Estimates, from a fitted model

# ML-estimated fundamental gap [electron volts]; ML-estimated Young's modulus [GPa]
Rb2TiCu1.98Li0.02S4 is 2.19 52
Sr1.96Pb0.04NdNbO6 is 3.75 160
RbCd4P3 is 1.06 50
TiCsS₂ is 1.41 51
Ni2AgCl5 is 2.71 31.0
NbPO is 1.05 254
Rb₀.₂K₀.₈O₂ is 1.79 22.2
CsYSe₂ is 3.16 58
Hg5SO8 is 2.71 46.4
Ca₀.₄Cd₀.₆CoO₆Si₂ is 3.76 149
CoAgSe₂ is 0.42 62
Bi0.5Nd1.5Te3 is 0.34 69
CsBa₂Ta₃O₁₀ is 3.62 148
CsInSiS₄ (P2₁2₁2₁) is 3.49 27.9
HfCr₀.₀₆S₁.₉₄ is 1.81 66
Ag₂RuO₃ is 0.83 67
Sr₀.₉₅Pb₀.₀₅SeO₄ is 4.53 71
ZnAs₄O₇ (C2/m) is 4.00 57
K0.9Na0.1F is 10.34 42.0
TlH₃ is 3.55 25.5
Ru₀.₈V₀.₂O₂ is 0.37 229
Cs₁.₉₂Rb₀.₀₈Sb is 0.62 15.9
PdSe₀.₉₈Te₀.₀₂S is 0.71 54
strontium orthogermanate (Sr₂GeO₄) is 5.08 109